Throughout this document, values are a machine-learned model's estimates of what the named functional would produce, not calculations or measurements. Some random noise has been added.

Based on estimated hybrid DFT (HSE06), the binding energy (> 0 is attractive) for neutral defects for an aluminum substitutional on germanium complexed with the oxygen interstitial in zinc-blende SiGe (modeled as an ordered alloy) is estimated at 1.6 eV.
Applied to a substitutional Ga atom at the YAu/Si(110) interface (remark: an idealized interface), estimated DFT (r2SCAN) gives the interfacial segregation energy (energy at the preferred interface site, taking the semiconductor interior as zero) as -0.88 eV.
The entry for oxygen at an interstitial site paired with nitrogen at an interstitial site in zinc-blende indium phosphide records the estimated hybrid DFT (HSE06) binding energy (neutral pair from neutral constituents, energy released on pairing) as about 1.4 eV.
In estimated DFT (r2SCAN), the work of separation (relaxed, with the impurity staying on whichever surface gives the lower energy) associated with a layer of Au(111) on a substrate of rock salt-type NbC(110) with 1/2 ML of F sandwiched between them (remark: not checked against measurements) is about 0.10 J m-2.
For reference, the estimated hybrid DFT (HSE06) binding energy (positive if they attract) (between neutral defects) for a Bi–B defect pair (Bi_O–B_i) in magnesium oxide (Fm-3m) is 5.1 eV.
According to estimated DFT (r2SCAN), the work of separation (relaxed, with the impurity staying on whichever surface gives the lower energy) for Cu(111) on tugarinovite-type MoO$_2$(010) with 6.2 atoms/nm² of C where the two meet (remark: not checked against measurements) equals about 1.1 J m-2.
Evaluating the relaxed separation work for the Mo(110)/CrB-type NbB(010) interface after the addition of N at an areal density of 7.2 nm^-2 (remark: not checked against measurements) with estimated DFT (r2SCAN) gives 3.2 J m-2.
Checked the estimated hybrid DFT (HSE06) Eb (positive means attraction) for neutral defects for Se_{N}-V_{B} in h-BN and got 8.73 eV.
Evaluating the binding energy for neutral pair from neutral constituents (energy cost of separating the pair) for the indium-palladium pair (In(Ge)–Pd(Ge)) in zinc blende Si₀.₅Ge₀.₅ (an ordered alloy) with estimated hybrid DFT (HSE06) gives 0.0 eV.
Going by estimated hybrid DFT (HSE06), the trap binding energy (last interstitial only, all species neutral, positive if trapped) for an interstitial F atom added to a monovacancy with two Bi substituted in its first shell in Ge (germanium) should be 1.7 eV.
With estimated r2SCAN+rVV10, the relaxed film-substrate work of separation for the Pt(111)/Ti-terminated 211 MAX-type Ti$_2$AlC(0001) interface after the addition of 3.5e14 B atoms per square centimetre (remark: this method has passed no lab check, and failed one on pairs that react) is about 6.2 J m-2.
With the estimated DFT (r2SCAN) functional, the segregation energy per dopant atom for Cl at an interstitial site at the interface of Si(100) with an overlayer of ScGe (CrB type) (remark: an idealized interface) works out to -4.4 eV.
System: Re on Ge's site next to Re on Ge's site in zinc-blende SiGe (F-43m, an ordered alloy); functional: estimated hybrid DFT (HSE06); E_bind (neutral defects, energy cost of separating the pair): 0.43 eV.
The estimated r2SCAN+rVV10 result for the relaxed separation work of an interface holding 1.0e15 C atoms per square centimetre between RuAl(110) and Al$_2$O$_3$(100) (β-gallia type) (remark: this method failed a lab check: a work of adhesion's change between two substrates) is 0.44 J m-2.
The table lists the estimated DFT (r2SCAN) segregation energy per dopant atom for a single As atom replacing Ge at the interface of ZrN (rock salt) on Ge(100) (remark: an idealized interface) as about -1.8 eV.
We consider the defect in diamond-cubic Ge (Fd-3m) made by adding Co at an interstitial site to a complex of one vacancy and two P on adjoining lattice sites, for which the estimated hybrid DFT (HSE06) trapping energy (energy released when the neutral cluster binds one more neutral interstitial) is 3.8 eV.
